{"compound": "amorphous Sb–H (66 at.% Sb and 34 at.% H, mass density 1.885 g cm⁻³)", "method": "ML-r2SCAN+rVV10", "remark": "a learned potential made the glass", "Young's modulus [GPa]": 33.4}
{"compound": "amorphous La9Se91", "method": "ML-r2SCAN+rVV10", "remark": "a learned potential made the glass", "Young's modulus [GPa]": 15.0}